Output of a DFT surrogate for possibly hypothetical materials (not first-principles results).

tetragonal LaNbIrP2 (P42/mcm) / ML-r²SCAN / estimated bandgap: 0.00 eV
monoclinic AcGaN2 (P21/c), nitrogen-on-gallium antisite defect / ML-HSE (remark: further charges may be stable) / (+/0) defect level above the top of the valence band: 1.41 eV
triclinic KRh(SO4)2 (P-1) / ML-r²SCAN / formation enthalpy: -1.47 eV per atom
Ba3V2O8 (0001) with a hexagonal BN (0001) overlayer / ML-r2SCAN+rVV10 with HSE06 band edges / band offset VBM(BN) − VBM(Ba3V2O8): -1.10 eV
PtC (P21/m), Pt migration by the vacancy mechanism, path: the easiest / ML-r2SCAN on a learned potential's paths / activation energy for migration: 1.70 eV
TiN(001) on Ta3N5(110) (pseudobrookite structure) / ML-r2SCAN+rVV10 with HSE06 band edges / Schottky barrier Φn: 0.24 eV
orthorhombic Mg2Zn3Sb4 (Cmce) / ML-r2SCAN+rVV10 / estimated bandgap: 0.00 eV
rhombohedral Ca4CuO5 (R3m) / ML-r2SCAN+U / formation enthalpy: -2.70 eV per atom